Properties predicted by machine learning for materials that may not exist.

- β-In0.5Ga1.5O3/β-Al0.75Ga1.25O3 on β-Al0.75In0.25GaO3(001): an ML model of a dielectric-dependent hybrid + SOC (remark: this method failed a lab check) CBO (β-Al0.75Ga1.25O3 − β-In0.5Ga1.5O3) 1.0 eV
- indium monoselenide [#160], Br_Se: ML-HSE06 (remark: further charges may be stable) ε(1+/0) − Ev 1.2 eV
- CuAu(101) bonded to KBr(110) (rock salt structure): ML-r2SCAN+rVV10 with HSE06 band edges Schottky barrier height for electrons 2.5 eV
- Al4InGaBi2Se6S6 [#15]: ML-vdW-DF3-opt2 estimated energy band gap 1.4 eV
- hexagonal NdGa2(0001)/wurtz-stannite Cu2CdSiS4(010) Schottky contact: ML-r2SCAN+rVV10 with HSE06 band edges (remark: this method failed a lab check; 4f levels left out) Schottky barrier height for electrons 0.8 eV
- Y contact on GaSb(110): ML-r2SCAN specific interfacial energy -2.8 J/m^2
- I41/a BaWO4(001) on P63/mmc MoTe2(0001): ML-r2SCAN+rVV10 with HSE06 band edges VBO (BaWO4 − MoTe2) -2.9 eV
- monoclinic CuAl(10-1) on top of anti-ThCr2Si2-type La2BiO2(101), coincidence cell 2: ML-r2SCAN+rVV10 (remark: this method failed a lab check) interface separation energy 1.5 J/m^2
- NiSi2(111)–1L SnS interface: ML-r2SCAN+rVV10 with HSE06 band edges (remark: this method failed a lab check) Schottky barrier height for electrons 1.0 eV
- Gd2Am4P3Br6 [#164]: ML-r2SCAN+rVV10 incompressibility 28 GPa
- Sc4S3 [Pm-3m]: ML-r2SCAN estimated energy band gap 0.0 eV
- La3ScO6 [#206]: ML-r2SCAN incompressibility 124 GPa